These calculated values have been blurred a little, so none is exact.

[approximate HSE] The energy relative to the main interface site (in place of Ga, in the fourth atomic layer of In0.5Ga0.5As) for Mg substituting for Al, Ga or In at the In0.5Al0.5As/In0.5Ga0.5As(001) interface (areal density 1.44 × 10¹⁴ cm⁻²) is about 0.02 eV.
If you need the lowest energy found relative to the nearest pair (charge +2, 4.01 Å apart) for the F-Sn pair (F(O)–Sn(In)) in c-In2O3, approximate r²SCAN gives about -0.10 eV.
In the case of substitutional C on Ge or Si sites at the Si/Si0.75Ge0.25(001) heterointerface (areal density 1.66 × 10¹⁴ cm⁻²) (remark: the alloy is an ordered stand-in), the energy relative to the main interface site (in place of Si, in the interior of Si0.75Ge0.25) from approximate r²SCAN is 0.10 eV.
In the case of AlAs on GaAs(001) with Cl incorporated interstitially at the interface (areal density 1.56 × 10¹⁴ cm⁻²), the shift of the band offsets (AlAs less GaAs) from approximate r²SCAN is about 0.1 eV.
Evaluating the unrelaxed work of separation for monolayer ZrS3 on Ag(110) with approximate r2SCAN+rVV10 gives about 0.52 J/m².
The migration barrier (within the (0 0 1) plane) that approximate r²SCAN assigns to diffusion of interstitial Au in YOF (No. 166, rhombohedral, q=+1) is 1.64 eV.
Next is Te in place of Ge at the interface of GaAs on Ge(110) (1.46×10¹⁴ per cm²), where approximate HSE puts the energy relative to the main interface site (in place of Ge, in the first atomic layer of Ge) at about 0.0 eV.
According to approximate r2SCAN with HSE06 band edges, the hole barrier for LaGe on top of Si(110) equals 0.9 eV.
Evaluating the segregation energy (from the interior of GaAs) for substitutional Sn on the Ga or In site at the In0.25Ga0.75As/GaAs(001) heterointerface (areal density 1.56 × 10¹⁴ cm⁻²) with approximate HSE gives -0.11 eV.
The valence offset (film less substrate) for RbIO3(11-20)/CdP2(100), according to approximate r2SCAN+rVV10 with HSE06 band edges, is -2.0 eV.
